Properties predicted by machine learning for real and hypothetical materials (not calculations).

With ML-r2SCAN+rVV10 with HSE06 band edges, we obtain for the PdTe2(0001) [P-3m1]/BiO2(001) [C2/c] contact (remark: this method failed a lab check) an n-SBH of 0.15 eV.

With ML-r2SCAN, we obtain for the (10-1) surface of Al2Ge (P21/m) a surface energy of 0.71 J/m².